Machine-learning estimates, not calculations

At the surrogate r2SCAN level, Nb_Ta with a neighbouring V_Ta in TaC (rock-salt) shows an energy barrier for diffusion (excluding formation) of 5.17 eV.
According to ML-estimated r2SCAN, F in interstitial configuration in Rh (space group Fm-3m) (fcc) has a rate-limiting migration barrier of 0.81 eV.